Values estimated by a neural network for possibly hypothetical materials (not first-principles results):

[ML-DFT-HSE06] C3H5NS2(111) slab in P-1, no. 2, from the bulk band edges: ionization potential = 5.9 eV
[ML-r2SCAN+rVV10] LaLu3(10-10) slab in P6_3/mmc, no. 194: surface energy γ = 1.1 J/m2
[ML-DFT-r2SCAN] Pd2Sr3Y2(210) slab in Pbcm, no. 57: work function Φ = 2.7 eV
[ML-r2SCAN+rVV10 with HSE06 band edges] As3PSn2Zn2 in C2, no. 5, Sn antisite on the Zn site (remark: further charges may be stable): (+/0) defect level above the top of the valence band = 1.0 eV